Output of a DFT surrogate for possibly hypothetical materials (not first-principles results).

1. tetragonal Ag₂MgS₄Sn [I-4], F_{S} defect, in the growth that favours it most: ML-r²SCAN with HSE06 band edges (remark: further charges may be stable) midgap formation energy 1.65 eV
2. monoclinic scandium monosilicate (Sc₂SiO₅) [C2/c], Al_{Si} defect: an ML model of the study of a defect (r²SCAN, against HSE06's band edges, with one trapped carrier's self-interaction removed) (remark: further charges may be stable) defect formation energy at mid-gap under the most favorable growth conditions 0.16 eV
3. Ca2LaNbO6 [Pc], S on O's site, in the growth that favours it most: ML-r²SCAN with HSE06 band edges (remark: further charges may be stable) midgap formation energy 1.70 eV
4. hexagonal boron monophosphide (BP) [P6₃mc], Hᵢ defect: an ML model of the study of a defect (r²SCAN, against HSE06's band edges) (remark: further charges may be stable) defect formation energy at mid-gap under the most favorable growth conditions 3.34 eV
5. orthorhombic O₅Se₅Si₄Sr₂ [Pbam], Sr_{Si} defect, in the growth that favours it most: ML-r²SCAN with HSE06 band edges (remark: further charges may be stable) midgap formation energy 3.52 eV
6. tetragonal Bi₃O₂S₃ [I4/mmm], C_{O} defect, in the growth that favours it most: ML-r²SCAN+rVV10 with HSE06 band edges (remark: further charges may be stable) midgap formation energy 4.29 eV
7. rhombohedral gallia (Ga₂O₃) [R-3c], Hᵢ defect, in the growth that favours it most: ML-r²SCAN with HSE06 band edges (remark: further charges may be stable) midgap formation energy 0.55 eV
8. rhombohedral strontium zirconium oxide (SrZrO₃) [R-3c], Er_{Sr} defect, in the growth that favours it most: ML-r²SCAN with HSE06 band edges (remark: further charges may be stable) midgap formation energy -0.86 eV
9. orthorhombic barium yttrium oxide (BaY₂O₄) [Pnma], Sr_{Ba} defect, in the growth that favours it most: ML-r²SCAN with HSE06 band edges (remark: further charges may be stable) midgap formation energy 0.10 eV
10. tetragonal germanium(IV) sulfide (GeS₂) [I-42d], N_{S} defect, in the growth that favours it most: ML-r²SCAN with HSE06 band edges (remark: further charges may be stable) midgap formation energy 2.34 eV
11. trigonal Al₂C₂Mg [P-3m1], V_{Al} defect, in the growth that favours it most: ML-r²SCAN with HSE06 band edges (remark: further charges may be stable) midgap formation energy 3.14 eV
12. monoclinic BaGa₂O₈Si₂ [C2/c], V_{O} defect, in the growth that favours it most: ML-r²SCAN with HSE06 band edges (remark: further charges may be stable) midgap formation energy 1.21 eV